Estimates, from a fitted model

compound | ML-estimated forbidden gap [eV]
Sr2B2NiS6 | 2.17
Li2Si1.54Ge0.46O5 | 7.04
RbMgBr3 [P63/mmc, #194] | 6.22
PbTe0.6Br0.35S0.02Se0.03 | 0.64
Tl2SeCl6 | 2.52
La0.25Ba0.75TiO3 | 3.39
Ba4Bi2P4O9 | 2.20
Sc3BTeO9 | 4.49
K3Ti7Ga3Se15S5 | 1.13
Sr2CoBrO3 | 2.00
Ba2LaAlS5 | 3.57
Ba3O4 | 3.10
Rb0.06K2.94IO | 2.59
Tl3Ta2AsS11 | 1.81
Hf0.95Al0.05P2Se6 [R3, #146] | 1.74
Li2ZnSiS4 | 3.96
LiMgH3 | 4.89
PdF2O [Immm, #71] | 1.51
Ag0.9Cu0.1SbP2S6 | 1.82
Tl4B9PBr4O16 | 4.38
Na2S0.32Se0.68 | 2.14
In32Ge6Se21 | 0.72
MgPtN2 | 1.18
Sr2.7Mg0.3Bi1.06N0.97O0.05 | 0.83